Estimates, from a fitted model

Table. ML-estimated hardness [GPa].
Pd6Ga = 2.4
NdFe4.82Ga7.18 = 6.3
S2O5 = 1.9
Zn3Er3DyS9 = 3.6
Mn0.6In0.91CCo2.4 = 6.4
Al4Cr = 4.8
K0.95Cu1.66Ag0.2Se2 = 0.9
V2Au2Dy = 3.3